Compound  Symmetry  Case  Method  Remark  Result
CoMg₂GdSe₄  #65  T = 300 K  ML-r2SCAN+rVV10  -  lattice thermal conductivity without isotope scattering 2.81 W m-1 K-1
aluminum (Al)  #141  dilute Y impurity  ML-DFT (r2SCAN)  -  heat of solution ΔH_sol from the pure element -0.83 eV
interface between Pt(111) and TaSi₂(101̄1) (C40 type)  -  -  ML-r2SCAN+rVV10  this method failed a lab check  reversible work per unit area to separate the interface into two free surfaces 4.56 J/m^2
SrBeSi₅  #14  neutral Be vacancy (V(Be)), Be-rich conditions  ML-DFT (r2SCAN)  -  E_form 1.43 eV
Ti  P63/mmc  dilute Rh solute  ML-DFT (r2SCAN)  -  heat of solution ΔH_sol from the pure element -0.89 eV
Ca₄Be₈Sb₇As  #8  temperature: 300  ML-r2SCAN+rVV10  -  isotropic average of the lattice thermal conductivity tensor at 300 K without isotopic disorder (phonon Boltzmann equation, r2SCAN meta-GGA) 5.3 W m-1 K-1
Sr₂₄Ni₃PdRh₈(112̄0) surface  #162  -  ML-DFT (r2SCAN)  -  work function 2.43 eV
Nb₄BiO₃  #65  -  ML-DFT (r2SCAN)  -  ħω_p 3.87 eV
MoSSe monolayer (Se side down) contacted by Tl(0001)  -  -  ML-r2SCAN+rVV10  -  unrelaxed separation energy per unit area 0.46 J/m^2
amorphous Pd81Sn16Ga3 oxide  -  -  ML-r2SCAN+rVV10  a learned potential made the glass  Young's modulus 82 GPa
BaRu₂Si₂  #14  Ru_Si + Si_Ru antisite pair, charge: 0  ML-DFT (r2SCAN)  -  formation energy of a close antisite pair 3.16 eV
W₉Sc₆PtAu₈(0001) surface  #157  -  ML-DFT (r2SCAN)  -  r²SCAN ΔE_ads(O) 1.21 eV